ML-r²SCAN with HSE06 band edges predicts that selenium on the titanium site (Se_Ti) in O₂Ti (C2/m) (optimal growth conditions for forming the defect) (remark: further charges may be stable) has a formation energy at the VBM for charge state +1 of 0.3 eV.